ML-r2SCAN+rVV10 predicts that non-crystalline In$_{2}$O$_{3}$-SiO$_{2}$-Lu$_{2}$O$_{3}$ (41.7 mol% In$_{2}$O$_{3}$ and 9.8 mol% Lu$_{2}$O$_{3}$, balance SiO$_{2}$) (remark: a learned potential made the glass) has an average nearest-neighbor bond length of 2.038 angstrom.